ML estimates (not simulated directly)

[ML-r2SCAN+rVV10] Cs5H3Se [Amm2, #38]: formation energy per atom = -0.6 eV atom⁻¹